These calculated values have been blurred a little, so none is exact.

Note that the approximate HSE06 complex binding energy for Fermi energy at mid-gap (positive means attraction) for the Si–vacancy complex (SiIn–VO) in bixbyite indium oxide is about 0.5 eV.
With the approximate r2SCAN functional, the upper limit of the migration energy for three-dimensional diffusion for K migration by the interstitial mechanism in ZrO2 (P21/c, monoclinic, charge +1) works out to 2.7 eV.
The approximate r2SCAN number for the free energy of grain boundary segregation of Cd in Cu at 700 K is -0.21 eV.
If approximate r2SCAN (Ansatz, unrelaxed) is used for the Se-doped a-Ti0.33Si0.67/Si contact (sample 3, dopant on Si site 1 in plane 2, with 4 Si neighbors), the resulting ΔSBH for electrons is about -0.67 eV.
Note that the approximate HSE06 complex binding energy for neutral pair from neutral constituents (positive means attraction) for the Ga–Li complex (Ga_As–Li_i) in GaAs (gallium arsenide) is 1.08 eV.
At the approximate r2SCAN level, the complex binding energy for S_O[0] + Cu_i[+1] → (S_O-Cu_i)[+1] (positive means attraction) for the S–Cu complex (S_O–Cu_i) in monoclinic hafnium oxide (remark: a level of S_O–Cu_i may be missing) is 0.50 eV.
The approximate HSE06 + spin-orbit coupling functional places the valence band offset ΔE_v (positive if lower in ZnTe) for the AlAs0.0625P0.1875Sb0.75/ZnTe heterojunction on GaSb(110) at about 0.30 eV.
Result for rhombohedral InSe(0001) covered by orthorhombic BaZnOS(011), approximate r2SCAN+rVV10 with HSE06 band edges level, valence band offset ΔE_v (positive if lower in InSe): 0.59 eV.
The predicted barrier to long-range migration in three dimensions for Br interstitial migration in diamond-cubic carbon (No. 227, q=+1), using approximate r2SCAN, is about 5.65 eV.
